Crystal; Theory; Remark; Barrier height Φ_Bn [eV]
Nb2CS2/monolayer MoSSe (S side down) contact; ML-r2SCAN+rVV10 with HSE06 band edges; this method failed a lab check; 1.2
Mo(100)/monolayer WSSe (S side down) contact; ML-r2SCAN+rVV10 with HSE06 band edges; this method failed a lab check; 0.6
TiN(100)/monolayer InSe contact; ML-r2SCAN+rVV10 with HSE06 band edges; this method failed a lab check; -0.1
monolayer MoSSe (Se side down) on TiTe2; ML-r2SCAN+rVV10 with HSE06 band edges; this method failed a lab check; 1.3
Ir(111)/monolayer ZrSe2 contact; ML-r2SCAN+rVV10 with HSE06 band edges; this method failed a lab check; 0.5
PtTe2/monolayer WSi2N4 contact; ML-r2SCAN+rVV10 with HSE06 band edges; this method failed a lab check; 1.4
PtTe/monolayer WSSe (Se side down) contact; ML-r2SCAN+rVV10 with HSE06 band edges; this method failed a lab check; 1.4
monolayer GaTe on Hf(0001); ML-r2SCAN+rVV10 with HSE06 band edges; this method failed a lab check; 0.7
Pb(100)/monolayer MoSi2N4 contact; ML-r2SCAN+rVV10 with HSE06 band edges; this method failed a lab check; 0.2
PdBi2/monolayer SnO contact; ML-r2SCAN+rVV10 with HSE06 band edges; this method failed a lab check; 1.5
monolayer ZrNCl on As(0001); ML-r2SCAN+rVV10 with HSE06 band edges; this method failed a lab check; 0.2
TiTe2/monolayer BiOCl contact; ML-r2SCAN+rVV10 with HSE06 band edges; this method failed a lab check; 0.3
monolayer GeS on Cu(110); ML-r2SCAN+rVV10 with HSE06 band edges; this method failed a lab check; 0.9
PdBi2/monolayer MoSSe (Se side down) contact; ML-r2SCAN+rVV10 with HSE06 band edges; this method failed a lab check; 0.5
ZrSiTe/monolayer PdS2 contact; ML-r2SCAN+rVV10 with HSE06 band edges; this method failed a lab check; 0.9
NiTe2/monolayer SnSe2 contact; ML-r2SCAN+rVV10 with HSE06 band edges; this method failed a lab check; 0.2
HfTe2/monolayer HfS2 contact; ML-r2SCAN+rVV10 with HSE06 band edges; this method failed a lab check; 0.3
Ta2Se/monolayer TiS3 contact; ML-r2SCAN+rVV10 with HSE06 band edges; this method failed a lab check; 0.2
Re(0001)/monolayer PbI2 contact; ML-r2SCAN+rVV10 with HSE06 band edges; this method failed a lab check; -0.1
Mo(111)/monolayer InSe contact; ML-r2SCAN+rVV10 with HSE06 band edges; this method failed a lab check; 1.0
monolayer phosphorene on VSe2; ML-r2SCAN+rVV10 with HSE06 band edges; this method failed a lab check; 1.2
monolayer WS2 on Ru(10-10); ML-r2SCAN+rVV10 with HSE06 band edges; this method failed a lab check; 0.9
monolayer phosphorene on AuAl2(111); ML-r2SCAN+rVV10 with HSE06 band edges; this method failed a lab check; 0.4
monolayer HfS2 on ZrN(100); ML-r2SCAN+rVV10 with HSE06 band edges; this method failed a lab check; 0.2